{"formula": "YBe2", "sg": "P6/mmm", "case": "(10-11) surface", "xc": "ML-DFT (r2SCAN)", "electron work function [eV]": 3.1}
{"formula": "W₂V₂Ba", "sg": "#139", "case": "(301) surface plane", "xc": "ML-DFT (r2SCAN)", "electron work function [eV]": 3.0}